Machine-learning estimates, not calculations

- m-HfO2, 1NN complex of S occupying one O site with substitutional Y on the Hf site: estimated HSE06 defect-pair binding energy for S_O(0) + Y_Hf(-1) → S_O–Y_Hf(-1) 0.21 eV
- low quartz (SiO2), complex of Sr substituting for Si and a Li interstitial: ML-HSE06 pair binding energy (Sr_Si(+1) + Li_i(+1) → Sr_Si–Li_i(+2)) 0.3 eV
- θ-Al2O3, sulfur substituting for oxygen next to silicon at an oxygen site: ML-HSE06 defect-pair binding energy for S_O(0) + Si_O(0) → S_O–Si_O(0) 0.88 eV
- 4H-SiC, substitutional Ru on the C site adjacent to S occupying one C site: surrogate HSE06 charge-neutral pair binding energy 1.15 eV